Estimates from a network trained on simulations for real and hypothetical materials.

Crystal; Space group; Case; Method; Remark; Result
CoAl on InP(110); -; -; ML-r²SCAN; -; interfacial energy 1.34 J m⁻²
orthorhombic As4 Bi1 Ga5; Pmn2_1; -; ML-r2SCAN+rVV10; -; E_f -0.30 eV atom⁻¹
monoclinic F12 Hg1 In4 V2 Zn1; P2_1; -; ML-r2SCAN+U; without LO-TO splitting; ω_max(Γ) 485 1/cm
amorphous Al0.45Si0.43Hf0.12O0.71N0.71; -; -; ML-r2SCAN+rVV10; a learned potential made the glass; mass density 4.00 g/cm3
RbF (100) (Fm-3m) on top of ZnAl2Te4 (100) (I-4); -; -; ML-r2SCAN+rVV10; this method failed a lab check; interface separation energy 0.12 J m⁻²
monoclinic La5 O12 Sn2; C2/m; -; ML-r²SCAN; -; E_f -3.04 eV atom⁻¹
W2B3C; Pmma; (012) surface; ML-r²SCAN; -; E_surf 3.36 J m⁻²
tetragonal Cl2 Dy1 La1 O2; P4/nmm; Eu at the La position; ML-DD-RSH-CAM; "further charges may be stable; 4f levels left out"; acceptor level (0/-) above Ev 3.98 eV
Ru with Hg in solid solution (900 K); -; -; ML-r²SCAN; -; Gibbs free energy of grain boundary segregation -0.87 eV
bilayer TaMoS4; -; -; ML-r2SCAN+rVV10; this method failed a lab check; separation work 0.376 J m⁻²
monoclinic F3 K1 Rb1; C2/m; -; ML-r²SCAN; -; hole effective mass 15.4 m₀
monoclinic Ag2 Ga3 Mn3 O12 Rb1; Pm; -; ML-r2SCAN+U; -; electron band mass 2.39 m₀